Values estimated by a neural network for known or invented materials

compound	symmetry	case	functional	remark	result
a-(SiO₂)₀.₆₇₅(Y₂O₃)₀.₁₁₃(La₂O₃)₀.₁₁₃(Ta₂O₅)₀.₀₉₉	-	-	ML-r²SCAN	a learned potential made the glass	estimated gap with tail states 4.25 eV
cubic SiC₂N₄(111) contacted by tetragonal WSi₂(001)	-	-	ML-r2SCAN+rVV10 with HSE06 band edges	this method failed a lab check	electron barrier 2.60 eV
Co₃GaGdO₅Te₃Zr	P3	-	ML-r²SCAN	-	mean linear thermal expansion at 300 K 8.8 ppm/K
Ag₂GeO₃	P2₁2₁2₁	substitutional chlorine on the oxygen site	ML-HSE06	further charges may be stable	transition level above valence band (+1/0) 1.22 eV
IrNiRhRu	R3m	-	ML-r²SCAN	-	bulk modulus 292 GPa
V4GaSn	P4/mmm	-	ML-r²SCAN	-	bulk modulus 116 GPa
CoRuAlGe	F-43m	-	ML-r²SCAN	-	shear modulus 87 GPa
MgGeAsP	I212121	P vacancy	ML-HSE06	further charges may be stable	transition level above valence band (0/-1) 0.86 eV